Machine-learning estimates, not calculations

At the ML-estimated HSE06 level, a complex of interstitial O and an As-for-O substitution (O<sub>i</sub>–As<sub>O</sub>) in alpha-quartz SiO<sub>2</sub> (space group P3<sub>2</sub>21, no. 154) (remark: shallow levels aren't counted) shows a donor level (+1/0) above E<sub>v</sub> of 3.32 eV.
According to ML-predicted HSE06, a complex of a Se-for-O substitution and a Li-for-Y substitution (Se<sub>O</sub>–Li<sub>Y</sub>) in cubic Y<sub>2</sub>O<sub>3</sub> (remark: shallow levels aren't counted) has an acceptor level (0/-1) above E<sub>v</sub> of 2.31 eV.
According to ML-predicted HSE06, a complex of a La-for-Sn substitution and a Fe-for-Sn substitution (La<sub>Sn</sub>–Fe<sub>Sn</sub>) in alpha-SnO (remark: shallow levels aren't counted) has a donor level (+1/0) above E<sub>v</sub> of 0.2 eV.
According to estimated HSE06, a complex of a Zn-for-Al substitution and a Ni-for-Al substitution (Zn<sub>Al</sub>–Ni<sub>Al</sub>) in sapphire (Al<sub>2</sub>O<sub>3</sub>) (remark: shallow levels aren't counted) has a transition level (-3/-4) above E<sub>v</sub> of 8.1 eV.
According to ML-estimated HSE06, a complex of an interstitial Be atom and an O vacancy (Be<sub>i</sub>–V<sub>O</sub>) in monoclinic HfO<sub>2</sub> (space group P2<sub>1</sub>/c, no. 14) (remark: shallow levels aren't counted) has a transition level (+4/+2) above E<sub>v</sub> of 2.76 eV.
At the surrogate HSE06 level, a complex of interstitial Si and an interstitial Mn atom (Si<sub>i</sub>–Mn<sub>i</sub>) in Si (remark: shallow levels aren't counted) shows a donor level (+1/0) above E<sub>v</sub> of 0.91 eV.
At the ML-estimated HSE06 level, Ge on Ga's site next to a vacancy of As in CuAu-I ordered InGaAs2 (space group P-4m2) (an ordered alloy) (remark: shallow levels aren't counted) shows a transition level (+2/0) above E<sub>v</sub> of 0.49 eV.
According to ML-predicted HSE06, a complex of a Si-for-Zr substitution and a Mg-for-Hf substitution (Si<sub>Zr</sub>–Mg<sub>Hf</sub>) in monoclinic hafnium zirconium oxide (HfZrO<sub>4</sub>) (space group Pc, no. 7) (ordered alloy phase) (remark: shallow levels aren't counted) has a donor level (+1/0) above E<sub>v</sub> of 0.89 eV.